* In0.5625Al0.25Ga0.1875As–InAs heterointerface grown on In0.25Ga0.75As(001): ML-HSE06 + SOC (remark: this method failed a lab check) valence band lineup (In0.5625Al0.25Ga0.1875As measured from InAs) -0.28 eV